# Learned estimates of DFT results for real and hypothetical materials (not calculations)

Calculations on a (11-20)-oriented Sc₃RhAl₃Si₂ surface (P-62m) with ML-r2SCAN meta-GGA yield a surface energy of 1.63 J/m².

Calculations on tetragonal ScVO₄ (101) covered by trigonal MgBr₂ (0001) with ML-r2SCAN+rVV10 with HSE06 band edges yield a valence offset (film less substrate) of -0.64 eV.

With ML-HSE06 with spin–orbit coupling, we obtain for the junction between Si₀.₃₇₅Ge₀.₆₂₅ and Ge₀.₈₇₅Sn₀.₁₂₅ grown on Si₀.₅Ge₀.₅(110) (remark: this method failed a lab check) a hole barrier from the first layer into the second of -0.67 eV.

With ML-HSE06 hybrid DFT, we obtain for a substitutional calcium impurity at the silver site in Ag₂MgSiSe₃S (Cm) (remark: further charges may be stable) a transition level above valence band (+1/0) of 1.88 eV.

With an ML model of the study of a defect (r2SCAN, against HSE06's band edges), we obtain for Pd on Cu's site in LaCuOS (P4/nmm) (remark: further charges may be stable) a defect's formation energy in mid-gap, under the growth that favours it of 0.93 eV.

With ML-r2SCAN with HSE06 band edges, we obtain for ZrNi3 on Ga2AsSb(001) (remark: this method failed a lab check) an electron barrier of 0.06 eV.

Calculations on cubic SrF₂ (111) covered by tetragonal HgCdTe₂ (001) [zincblende (100)] with ML-r2SCAN+rVV10 with HSE06 band edges yield a valence offset (film less substrate) of 4.61 eV.

With ML-r2SCAN meta-GGA, we obtain for Ca₄Mg₆Sc₅Nb₅O₃₀ (P-4) a mean lattice thermal conductivity with one isotope of each element at 300 K by the Boltzmann equation in r2SCAN of 3.02 W/(m K).

With an ML model of a learned potential, we obtain for Ga₂₄Si₉S₆₇ glass a density of 2.57 g/cm³.

Calculations on Cu and Ti on each other's sites in TiCuP₂ (P4/nmm) (charge: 0) with ML-r2SCAN meta-GGA yield an energy to exchange two nearby atoms of 1.84 eV.

Calculations on diamond (110) with a ScIr overlayer with ML-r2SCAN with HSE06 band edges (remark: this method failed a lab check) yield an electron barrier of 4.29 eV.

Calculations on K₂SmP₂S₇ (C2) with ML-r2SCAN meta-GGA yield a static dielectric constant of 8.4.

With ML-r2SCAN+rVV10 with HSE06 band edges, we obtain for WSi₂N₄ monolayer in contact with VTe₂ (remark: this method failed a lab check) an electron barrier of 1.78 eV.

With ML-r2SCAN+rVV10, we obtain for Y₆Cu₂Ag (P-62m) a shear modulus of 17.9 GPa.

Calculations on the junction between BiAl₀.₇₅Ga₀.₂₅O₃ and LaGaO₃ grown on GdScO₃(001) with an ML model of a dielectric-dependent hybrid with spin–orbit coupling (remark: this method failed a lab check) yield an electron barrier from the first layer into the second of 1.83 eV.

With ML-DD-RSH-CAM, we obtain for bismuth on the lanthanum site in La₃BiS₆ (Cmc2₁) (remark: further charges may be stable) a transition level above valence band (+1/0) of 0.51 eV.

With ML-HSE06 hybrid DFT, we obtain for C₂H₁₀MgN₈O₄ (P2₁/c) an electronic permittivity of 2.51.

Calculations on amorphous Sb12Ge7S64Te17 with ML-r2SCAN with HSE06's shift (remark: a learned potential made the glass; this method failed a lab check) yield a predicted Tauc gap of 1.33 eV.

Calculations on Si₀.₅₇Al₀.₃₃Sc₀.₀₆Ti₀.₀₄O₁.₁₄N₀.₄₄₃ glass with ML-r2SCAN meta-GGA (remark: a learned potential made the glass) yield a predicted gap with tail states of 2.63 eV.

Calculations on YIrBr₆ (C2/m) with ML-r2SCAN+rVV10 yield a predicted band gap of 1.92 eV.

With ML-r2SCAN meta-GGA, we obtain for Lu₆Te₂S (P2₁/c) a formation energy of -1.05 eV per atom.

With ML-r2SCAN+rVV10, we obtain for Ge14H12N4O5 (P-1) a predicted band gap of 1.92 eV.

With ML-r2SCAN meta-GGA, we obtain for a (010)-oriented ZrTi₂In₄SnPt₃ surface (Cmcm) a surface energy of 0.94 J/m².

With ML-r2SCAN meta-GGA, we obtain for BiInAl₂S₆ (C2/c) a static dielectric constant of 20.9.

Calculations on the junction between GaAs₀.₅P₀.₅ and GaAs₀.₁₂₅P₀.₈₇₅ grown on InP(001) with ML-HSE06 with spin–orbit coupling (remark: this method failed a lab check) yield a hole barrier from the first layer into the second of 0.07 eV.

Calculations on CsMoH₂Br₈ (P-1) with ML-r2SCAN+U yield a hole mass of 2.79 m_e.

With ML-r2SCAN meta-GGA, we obtain for Al with B in solid solution (800 K) a free energy of segregation to grain boundaries of -0.77 eV.

With ML-DD-r2SCANH with spin-orbit coupling, we obtain for Al₅O₆N (C2/m) a predicted band gap of 7.75 eV.

Calculations on Nb3In2SiTeS6 (Cm) with ML-r2SCAN meta-GGA (remark: without LO-TO splitting) yield a highest zone-center phonon of 465 cm⁻¹.

Calculations on Co2Fe3Se13 (P21/m) with ML-r2SCAN meta-GGA yield a shear modulus of 42.7 GPa.

Calculations on K₆BaCa₂H₁₂ (I4/mmm) with ML-r2SCAN meta-GGA yield an electronic permittivity by r2SCAN of 2.84.

With ML-r2SCAN+U, we obtain for Na5Co3F12 (P-62m) a predicted band gap of 0.00 eV.